Compound	Symmetry	Theory	Direct optical absorption onset E_onset at 10 μm⁻¹ [eV]
PbGe2I6	R-3m	ML-r²SCAN+rVV10 shifted to the HSE06 gap	3.3